ML-DFT-HSE06 gives MgCr3(PO4)6 (P1) an estimated electronic band gap of 0.72 eV.
ML-DFT-HSE06 gives Na4S2O7(O2) (Cm, #8) an estimated electronic band gap of 5.95 eV.